Machine-learning estimates, not calculations

| Crystal | Case | Theory | Remark | Result |
|---|---|---|---|---|
| 4H-carborundum | O–Sb complex (O_i–Sb_C) | ML-HSE06 | - | association energy (> 0 is attractive) for EF at midgap 0.12 eV |
| monoclinic hafnium(IV) oxide | Fe–Mg complex (Fe_i–Mg_Hf) | surrogate HSE06 | shallow levels aren't counted | (2-/-) double acceptor level above the valence band 4.29 eV |